Estimates for ideal, clean interfaces

According to ML-predicted r2SCAN+rVV10, tetragonal AlInAs2(001) [zincblende (100)] covered by triclinic Nb2Se9(001) has a work of separation of 0.55 J/m².

According to ML-predicted r2SCAN+rVV10, cubic Al(110) covered by orthorhombic Cr3C2(001) has a work of separation of 3.47 J/m².